Learned estimates of DFT results for possibly hypothetical materials (not first-principles results):

amorphous 72.2SnO2-9.5Al2O3-8.9Ga2O3-9.5SiO2 (mol%) | ML-r2SCAN+rVV10 (remark: a learned potential made the glass) | density: 5.69 g/cm3
Nb3Sn on β-Ga2O3(-201) | ML-r2SCAN with HSE06 band edges (remark: this method failed a lab check) | electron barrier height: -0.01 eV
Y2S3 [P-1, No. 2] | ML-HSE | clamped-ion dielectric permittivity ε(∞): 5.32
GaP(100)/ZrMo2 interface | ML-r2SCAN with HSE06 band edges (remark: this method failed a lab check) | electron barrier height: 1.01 eV
Ga2SiO3 (010) surface [Pnma, No. 62] | ML-r²SCAN | surface formation energy: 0.21 J m-2
GeO2(10-10) (P3121)/AgAlSe2(103) (I-42d) junction | ML-r2SCAN+rVV10 with HSE06 band edges | VBO (film relative to the substrate): -3.00 eV
Ru(10-10) (P63/mmc) on YF3(111) (Pnma) | ML-r2SCAN+rVV10 (remark: this method failed a lab check) | interface separation energy: 0.91 J m-2
Ti10Ga7MoN4 [P-3m1] | ML-r²SCAN | r2SCAN plasma frequency: 2.42 eV
PtInNb4Sc4 [P21/c, No. 14] | ML-r²SCAN | incompressibility: 109 GPa
Zr [P63/mmc], dilute Ga solute | ML-r2SCAN+rVV10 | E_sol relative to the pure solute element: -0.85 eV
amorphous Si66B34 oxynitride with 7% N | ML-r2SCAN+rVV10 (remark: a learned potential made the glass) | density: 2.12 g/cm3
stack with a mixed oxide of gallium (50%) and lithium (50%) between amorphous SiO2 and amorphous HfO2 | ML-r²SCAN (remark: a learned potential made the glass; this method failed a lab check; the HfO2 is largely crystalline) | ΔVt: -0.529 V
C9H7N5 [P-1] | ML-r2SCAN+rVV10 | ΔEf: 0.11 eV per atom
Cu2RaLi2P2 [R-3m, No. 166] | ML-r²SCAN | unscreened plasma frequency: 2.04 eV
MgCsI3 (10-11) surface [P63/mmc, No. 194] | ML-r2SCAN+rVV10 | E_vac − E_VBM: 5.85 eV
CsTiPS4 [Pnma], (310) surface | ML-r2SCAN+rVV10 | surface formation energy: 0.29 J m-2